Output of a DFT surrogate for materials that may not exist (not calculations).

| Formula | Symmetry | Functional | VBM depth below vacuum [eV] |
|---|---|---|---|
| monoclinic InBiBa$_2$O$_5$(301) | P2$_1$/c, no. 14 | ML-DFT-r2SCAN | 4.5 |
| triclinic NbCrO$_5$(10$\bar{3}$) | P$\bar{1}$, no. 2 | ML-DFT-r2SCAN | 6.9 |
| monoclinic Y$_2$WO$_6$(10$\bar{1}$) | P2$_1$, no. 4 | ML-r2SCAN+rVV10 | 6.6 |
| rhombohedral LiBO$_2$(10$\bar{1}$7) | R$\bar{3}$m, no. 166 | ML-DFT-PBEsol | 6.2 |
| tetragonal ZnTlLiS$_2$(112) | I$\bar{4}$m2, no. 119 | ML-DFT-r2SCAN | 5.3 |
| trigonal Al$_2$CaSi$_2$O$_8$(0001) | P$\bar{3}$, no. 147 | ML-DFT-r2SCAN | 5.5 |
| triclinic ordered LiW$_2$O$_4$I$_{1.5}$Cl$_{3.5}$(100) | P$\bar{1}$, no. 2 | ML-r2SCAN+rVV10 | 6.6 |
| chalcopyrite CuBS$_2$(110) | - | ML-r2SCAN+rVV10 | 5.6 |